Estimates, from a fitted model

Columns: ML-estimated electronic permittivity; ML-estimated volume per atom [Å³]
In₀.₂₁Ga₀.₇₉N, 5.3 12.22
Al3 Ca1 N4 Na1, 4.26 11.95
Ge₀.₉Ba₀.₁Se, 12.4 25.3
Br13 In3 Zn2, 3.46 32.5
Al₀.₄₈In₀.₅₂P, 8.2 22.8
Na1 Nb1 O5 Sn1, 3.93 13.05
Pb₀.₃Sn₀.₇Te, 43.8 32.0
Fe₀.₇₇Cu₀.₂₃Gd₂S₄, 7.5 20.9
Cd1 Co3 O19 P2 Ti5, 4.16 11.45
F6 Ge1 Mn1, 2.04 13.23
SbF5, 2.03 15.06
Sr3FeF9, 2.23 14.11
Mg1 Ni1 Se2, 11.5 18.50
O9 Pr4 Sr3, 4.05 16.50
Sr₃ZnSb₁.₉₆Nb₀.₀₄O₉, 3.73 12.90
Ga1 K1 S2, 4.07 24.9
H5 P1, 2.48 12.37
Co1 Nb2 O9 Pb3, 6.0 13.28
F9 S1 Sm1, 1.86 14.59
Ge3 Hf3 Pr1 Te15 Y1, 13.0 30.0
Co2 S8 W3, 14.4 16.72
Cr6Fe2S11, 12.5 17.45
CaZr₀.₇Ti₀.₃S₃, 8.1 21.3
Sb6Se2O15, 4.15 13.72